Neural-network predictions for known or invented materials

Calculations on Sn2RuS4 (Cm) with ML-r2SCAN+rVV10 yield an effective mass of holes of 0.82 m_e. With ML-DFT-r2SCAN, we obtain for monoclinic Y₄O(FO₃)(OH)₉ (P2₁, #4) an effective mass of holes of 13.8 m_e. Calculations on AcCrTeSe6 (P-31c) with ML-r2SCAN+U yield an effective mass of holes of 1.77 m_e. With ML-r2SCAN+rVV10, we obtain for orthorhombic C₈H₂₄AuIP₂ (Cmcm, #63) an effective mass of holes of 3.7 m_e. Calculations on trigonal NaGaPH (P3m1, #156) with ML-DFT-r2SCAN yield an effective mass of holes of 0.62 m_e. Calculations on SrNaTeF (P31m) with ML-r2SCAN+rVV10 yield an effective mass of holes of 1.02 m_e. With ML-DFT-r2SCAN, we obtain for triclinic InHgTcS₃ (P1̄, #2) an effective mass of holes of 0.76 m_e. With ML-DFT-r2SCAN, we obtain for monoclinic Cs₇Zr₃BiB₆O₂₀ (C2/c, #15) an effective mass of holes of 7.5 m_e. With ML-r2SCAN+U, we obtain for tetragonal CrGeSbO₆ (P4₂nm, #102) an effective mass of holes of 8.4 m_e. Calculations on KVO(TeO4)2 (P212121) with ML-DFT-r2SCAN yield an effective mass of holes of 8.4 m_e. With ML-DFT-r2SCAN, we obtain for Ca(IO3)2 (P21) an effective mass of holes of 6.4 m_e. Calculations on Cs2Bi2Ti3O10 (Aea2) with ML-r2SCAN+rVV10, without spin-orbit coupling, averaged at 300 K, over all directions yield an avg. m_h* of 5.8 m_e. Calculations on rhombohedral Nb₈H₁₄C₁₉O₅ (R3̄, #148) with ML-r2SCAN+rVV10 yield an effective mass of holes of 4.0 m_e. With ML-r2SCAN+rVV10, we obtain for triclinic C₇H₆ClNO₄S (P1̄, #2) an effective mass of holes of 8.0 m_e. With ML-DFT-r2SCAN, we obtain for tetragonal Ga₃CrO₆ (P4̄m2, #115) an effective mass of holes of 6.8 m_e. With ML-DFT-r2SCAN, we obtain for orthorhombic NaZn₄(BO₃)₃ (Cmm2, #35) an effective mass of holes of 4.0 m_e.